Surrogate-model predictions for known or invented materials (not first-principles results)

ML-r2SCAN run on Zr6PdZn (#139) finished: universal anisotropy factor AU = 0.9